# ML estimates for known or invented materials (not first-principles results)

ML-HSE06 run on HfSi₈N₁₂ [P2₁/m], missing N atom (remark: further charges may be stable) finished: E(+1/0) - E_VBM = 3.09 eV
ML-HSE06 run on Na4GeO4 [P-1], C on O's site (remark: further charges may be stable) finished: E(+1/0) - E_VBM = 2.77 eV
ML-DD-RSH-CAM run on MgZrN2 [I41/amd], interstitial H (remark: further charges may be stable) finished: E(+1/0) - E_VBM = 1.74 eV
ML-HSE06 run on RhF₃ [R3̄c], Se substituting for F (remark: further charges may be stable) finished: E(+1/0) - E_VBM = 0.83 eV
ML-HSE06 run on Zn₄P₆ON₁₂ [I4̄3m], Al substituting for Zn (remark: further charges may be stable) finished: E(+1/0) - E_VBM = 3.88 eV
ML-r2SCAN+rVV10 with HSE06 band edges run on MgBeTe₂ [P4̄m2], Al substituting for Be (remark: further charges may be stable) finished: E(+1/0) - E_VBM = 2.48 eV
ML-r2SCAN with HSE06 band edges run on Dy₂Ti₂O₅S₂ [I4/mmm], Zr substituting for Dy (remark: further charges may be stable; 4f levels left out) finished: E(+1/0) - E_VBM = 1.92 eV
ML-HSE06 run on spinel Hf₃N₄, missing Hf atom (remark: further charges may be stable) finished: E(+1/0) - E_VBM = 0.86 eV
ML-r2SCAN with HSE06 band edges run on Sr₃Ta₆Si₄O₂₆ [P6̄2m], Gd substituting for Sr (remark: further charges may be stable; 4f levels left out) finished: E(+1/0) - E_VBM = 4.78 eV
ML-r2SCAN+rVV10 with HSE06 band edges run on BeZn₃In₂Te₄Se₃ [P4̄3m], Al substituting for Zn (remark: further charges may be stable) finished: E(+1/0) - E_VBM = 1.84 eV
ML-DD-RSH-CAM run on KInSi₇Ge₃ [R32], missing Si atom (remark: further charges may be stable) finished: E(+1/0) - E_VBM = 0.11 eV
ML-HSE06 run on CdHg2Se3 [Imm2], Se vacancy (remark: further charges may be stable) finished: E(+1/0) - E_VBM = 0.34 eV
ML-r2SCAN with HSE06 band edges run on CaMo3W2O12 [P-6c2], Ir on O's site (remark: further charges may be stable) finished: E(+1/0) - E_VBM = 0.71 eV
ML-HSE06 run on La2Ag2O2TeSe [P4mm], Ta on La's site (remark: further charges may be stable) finished: E(+1/0) - E_VBM = 1.54 eV
ML-HSE06 run on SrS3 [P-421m], F on S's site (remark: further charges may be stable) finished: E(+1/0) - E_VBM = 0.47 eV
ML-HSE06 run on InAs [P6₃mc], Se substituting for As (remark: further charges may be stable) finished: E(+1/0) - E_VBM = 0.46 eV
ML-HSE06 run on Li₂SrO₂ [P2₁], Li self-interstitial (remark: further charges may be stable) finished: E(+1/0) - E_VBM = 5.09 eV
ML-HSE06 run on C₁₀H₁₆O₂ [P2₁], O-on-C antisite (remark: further charges may be stable) finished: E(+1/0) - E_VBM = 0.54 eV
ML-r2SCAN with HSE06 band edges run on MgZn₄O₅ [P3m1], Cl substituting for O (remark: further charges may be stable) finished: E(+1/0) - E_VBM = 2.67 eV
ML-HSE06 run on MgZn7Se8 [F-43m], Al on Zn's site (remark: further charges may be stable) finished: E(+1/0) - E_VBM = 2.50 eV
ML-HSE06 run on Ba₂Sc₂(B₂O₅)(BO₃)₂ [C2/c], missing B atom (remark: further charges may be stable) finished: E(+1/0) - E_VBM = 1.63 eV
ML-HSE06 run on Cs2MoS4 [P-42m], interstitial Mo (remark: further charges may be stable) finished: E(+1/0) - E_VBM = 1.82 eV
ML-HSE06 run on InN [Fm3̄m], N-on-In antisite (remark: further charges may be stable) finished: E(+1/0) - E_VBM = 0.78 eV
ML-r2SCAN with HSE06 band edges run on SrZn₂(AsO₄)₂ [P2₁/c], F substituting for O (remark: further charges may be stable) finished: E(+1/0) - E_VBM = 3.20 eV